Estimates, from a fitted model

For each compound: ML-estimated band gap [eV]; ML-estimated melting point [kelvin]
Ag0.021Cu0.399Bi2Se3 (R-3m) = 0.62, 949
BaGa2SiSe6 = 2.82, 1228
Sn0.997Se0.98S0.02 = 0.88, 1044
Bi5Cd5.69Na0.64S7O4 (Imma) = 1.68, 1043
W0.9Mo0.1Se2 = 1.60, 1587
Ag3LiSe4Ti = 1.71, 1065
K0.94Na0.06EuS2O9 = 2.66, 923
InCuTe0.2S1.8 = 1.33, 1255
In0.51Ga0.7As0.3P0.49 = 0.95, 984
ZnAs2H12C6O14 = 4.34, 478
Bi9Cs4Cu3Te17 = 0.30, 908
SiPSe3 = 2.03, 815
AlO5 = 2.93, 585
Co1.98Ni0.02B2O5 = 3.68, 1448
Bi2Cs2Ge3S10 = 2.08, 976
PH12C4I = 5.00, 320
CoO3Tl = 1.04, 1321
LaTe2Tl = 1.26, 1409
Cd4Ga5KS12 = 2.94, 1238
Al0.97Ga0.03Sb = 1.62, 1234
As2GdNaO7 = 4.82, 1373
Bi0.0288FeLa0.9312O3 = 2.14, 2021
Ga4SSb4Zn = 0.91, 1075
MgSb = 0.73, 999
HfLaLiTe4 = 0.69, 1428
Bi2CuO12Te4 = 2.37, 1064
Cu2Eu2O2S2Zn = 1.82, 1485
Cs0.79Rb0.21PbI3 = 1.88, 725
Ag0.9Cs0.1GaGe2Te6 = 0.73, 814
Bi0.88Gd0.12AlO3 = 3.71, 1516
La4N2O3 = 2.16, 1946
C0.75N0.25 = 2.83, 1065